Surrogate-model predictions

Calculations on a pair made of a substitutional B impurity at the Ga site and vanadium in an interstitial position in GaN with ML-predicted HSE yield a binding energy (positive if they attract) (Fermi level at the valence band's top) of 1.43 eV.
Calculations on an extra Ni atom between lattice sites with substitutional As on the Ga site as its nearest neighbour in zinc-blende GaAs with ML-estimated HSE06 yield a pair binding energy (As_Ga(+1) + Ni_i(0) → As_Ga–Ni_i(+1)) of 0.26 eV.
Calculations on S on As's site next to Ti on In's site in In0.5Ga0.5As, with In and Ga in alternate (001) planes (the real alloy is mostly random) with surrogate HSE06 yield a binding energy in the neutral charge state of -0.26 eV.
Calculations on a K_Si substitution paired with the O vacancy in α-quartz SiO2 with ML-HSE06 yield a binding energy (positive if they attract) (K_Si(-3) + v_O(0) → K_Si–v_O(-3)) of 1.56 eV.
With ML-predicted HSE06, we obtain for vanadium (V, which isn't a vacancy) on Si's site next to W on C's site in 4H-SiC [P63mc] an E_bind for vanadium_Si′ + W_C• ⇌ (vanadium_Si-W_C)× (isolated defects minus complex) of 1.75 eV.
With ML-HSE06, we obtain for Lu substituting for Zn beside Cu in place of one Zn atom in wurtzite ZnO [P63mc] a E_B (neutral) of 0.4 eV.
With surrogate HSE06, we obtain for Ca on Zr's site next to interstitial Be in monoclinic ZrO2 a charge-conserving binding energy for Ca_Zr(0) + Be_i(+2) → Ca_Zr–Be_i(+2) of 0.41 eV.
Calculations on a nearest-neighbor pair of a Te atom occupying a N site and C substituting for Al in wurtzite AlN with surrogate HSE06 yield an association energy for C_Al(+1) + Te_N(+1) → C_Al–Te_N(+2) of 1.35 eV.
With ML-HSE06, we obtain for the N_O-C_i pair in β-Ga2O3 a fixed-charge binding energy (q = -1) of 0.66 eV.
Calculations on one Cu atom in an interstitial position with one K atom in an interstitial position as its nearest neighbour in HfO2 [Pca21] with ML-HSE06 yield a pair binding energy (Cu_i(+1) + K_i(+1) → Cu_i–K_i(+2)) of 0.02 eV.
Calculations on Ge occupying one Si site as a nearest neighbour of the Zn_Si substitutional defect in β-Si3N4 with ML-HSE06 yield a charge-neutral pair binding energy of 0.08 eV.
With ML-predicted HSE06, we obtain for Ti at a site normally held by W as a nearest neighbour of substitutional Zr on the W site in bulk 2H-WS2 a binding energy (positive if they attract) (Fermi level at the valence band's top) of 0.17 eV.
Calculations on niobium at a silicon site next to substitutional rhenium on the hafnium sublattice in hafnon, HfSiO4 with ML-HSE06 yield a binding energy of the neutral pair of 0.93 eV.